# A fitted model's guesses for materials that may not exist (not first-principles results)

Calculations on C₄F₂Br₅NaO (No. 14) with ML-r²SCAN+rVV10 yield a B/G of 2.1.

With ML-r2SCAN, we obtain for Co3B2 (P-6m2) a B/G of 2.3.

Calculations on GaPdBa₂ (No. 160) with ML-r²SCAN+rVV10 yield a B/G of 4.2.

With ML-r2SCAN, we obtain for Na2InOsO6 (I4/m) a B/G of 2.1.